amorphous Ti0.46Si0.28Bi0.26O1.87
functional: ML-r2SCAN
remark: a learned potential made the glass
static dielectric constant: 18.3

niobium diselenide (0001) (P63/mmc)/strontium nitride iodide (11-20) (R-3m) Schottky contact
functional: ML-r2SCAN+rVV10 with HSE06 band edges
remark: this method failed a lab check
electron barrier height: 2.20 eV

VNi3–N-terminated diamond (110) interface
functional: ML-r2SCAN with HSE06 band edges
remark: this method failed a lab check
electron barrier height: 2.56 eV

amorphous B56Y37Mo7 oxynitride with 20% N
functional: ML-r2SCAN with HSE06's shift
remark: a learned potential made the glass; this method failed a lab check
predicted optical band gap E_g from the Tauc plot: 3.94 eV

orthorhombic In4S3(1 3 0) surface [Pnnm]
functional: ML-r2SCAN
valence band maximum below the vacuum level: 5.16 eV

monoclinic CsUV3O11 [P21/c], substitutional titanium on the uranium site
functional: ML-HSE06
remark: further charges may be stable
(+/0) level relative to the valence band maximum: 1.63 eV

rhombohedral MnAl10O16 [R3m], vacancy on the aluminum sublattice, in the growth that favours it most
functional: ML-r2SCAN with HSE06 band edges
remark: further charges may be stable
ΔH_f (E_F = E_VBM + E_g/2): 0.02 eV

rhombohedral Cs4La3CeSe8 [R-3m]
functional: ML-HSE06
predicted band-gap energy: 2.94 eV

germanium/gallium antimonide heterostructure, pseudomorphic on Si0.4375Ge0.5625(001)
functional: ML-HSE06+SOC
remark: this method failed a lab check
conduction band step from Ge to GaSb: 0.00 eV

botallackite (dicopper chloride trihydroxide), at 300 K
functional: ML-r2SCAN+rVV10
lattice thermal conductivity κ_l in the absence of isotopic disorder: 4.9 W/mK

orthorhombic Cs2ZnS2 [Ibam], substitutional iron on the cesium site
functional: ML-HSE06
remark: further charges may be stable
(+/0) level relative to the valence band maximum: 1.67 eV

triclinic TaAl4Ga4SiGe2(0 1 2) surface [P-1]
functional: ML-r2SCAN
workfunction: 4.26 eV

triclinic Al17O21N3 [P1], substitutional carbon on the oxygen site
functional: ML-HSE06
remark: further charges may be stable
(0/-) level relative to the valence band maximum: 2.07 eV

NaV4CuS8 [Fd-3m]
functional: ML-HSE06
predicted band-gap energy: 0.09 eV

orthorhombic Co3MnS8 [Immm]
functional: ML-r2SCAN
G-modulus: 58 GPa

BaTa electrode on amorphous hafnium oxide
functional: ML-r2SCAN
remark: a learned potential made the glass; this method failed a lab check
eWF: 3.26 eV